At the ML-DFT-r2SCAN level, Zn5Gd2S8 (zinc gadolinium sulfide) (space group I4/mmm) shows a high-frequency dielectric constant of 6.2. At the ML-r²SCAN+U and HSE06 level, Cu3Mo2O10 (copper molybdenum oxide) (space group P21/c) shows a high-frequency dielectric constant of 6.9.